Approximate values from a learned model for possibly hypothetical materials (not simulated directly).

TiY3As2 (I4/mmm) by ML-r²SCAN → cohesive energy 5.0 eV per atom
CdKBr3 (C2/c) by ML-r2SCAN+rVV10 → cohesive energy 2.7 eV per atom
C16H2Cl2F10Ge4 (P-1) by ML-r2SCAN+rVV10 → cohesive energy 5.4 eV per atom
Ba2As7I (P213) by ML-r²SCAN → cohesive energy 3.3 eV per atom
Li6Ba2SrSe6 (R-3) by ML-r2SCAN+rVV10 → cohesive energy 3.9 eV per atom
PdV2 (Fmmm) by ML-r²SCAN → cohesive energy 4.7 eV per atom
IrNiGe2 (P21/m) by ML-r2SCAN+rVV10 → cohesive energy 5.5 eV per atom
Bi2ZrCdO6 (R-3m) by ML-r2SCAN+rVV10 → cohesive energy 4.9 eV per atom
Y10Pb3Bi3 (P-6m2) by ML-r2SCAN+rVV10 → cohesive energy 4.6 eV per atom
YZnRhO (P4/nmm) by ML-r²SCAN → cohesive energy 5.2 eV per atom
Cs4NaLi3S4 (Cm) by ML-r2SCAN+rVV10 → cohesive energy 3.2 eV per atom
BaRu2Ge2 (Fddd) by ML-r²SCAN → cohesive energy 5.0 eV per atom
Zn2BaO3 (Cmc21) by ML-r²SCAN → cohesive energy 4.3 eV per atom
Be12CoSb3O28 (P1) by ML-r²SCAN → cohesive energy 5.2 eV per atom
C5H6BrTiO4S (P21/c) by ML-r2SCAN+rVV10 → cohesive energy 4.9 eV per atom
AuCu2Pd5 (I4/mmm) by ML-r²SCAN → cohesive energy 4.1 eV per atom